Surrogate-model predictions

When Mg on Si's site next to interstitial Fe in beta-Si3N4 (P63/m) is calculated with ML-predicted HSE06 (remark: shallow levels aren't counted), the (1+/0) donor level above the valence band is 0.88 eV.
When Re on Si's site next to interstitial Co in diamond cubic Si (Fd-3m) is calculated with estimated HSE06 (remark: shallow levels aren't counted), the (1+/0) donor level above the valence band is 0.78 eV.
When interstitial F next to interstitial Na in monoclinic HfO2 (P21/c) is calculated with ML-estimated HSE06 (remark: shallow levels aren't counted), the (1+/0) donor level above the valence band is 1.06 eV.
When B on Al's site next to interstitial K in wurtzite AlN (P63mc) is calculated with surrogate HSE06 (remark: shallow levels aren't counted), the (1+/1-) transition level above the valence band is 5.24 eV.
When Ca on In's site next to S on O's site in InGaZnO4 (P2/m) (an ordered alloy) is calculated with ML-HSE06 (remark: shallow levels aren't counted), the (1+/1-) transition level above the valence band is 1.6 eV.
We ran surrogate HSE06 on the carbon-molybdenum pair (Cᵢ–Mo(Zr)) in monoclinic zirconium dioxide (remark: shallow levels aren't counted) and found that its (6+/5+) transition level above the valence band is 1.91 eV.
We ran ML-predicted HSE06 on interstitial vanadium adjacent to a zirconium dopant on an aluminum site in α-aluminum oxide (R3̄c, #167) (remark: shallow levels aren't counted) and found that its (1+/0) donor level above the valence band is 5.85 eV.
We ran surrogate HSE06 on the oxygen-potassium pair (Oᵢ–Kᵢ) in α-quartz silica (P3₂21, #154) (remark: shallow levels aren't counted) and found that its (2+/1+) double donor level above the valence band is 0 eV.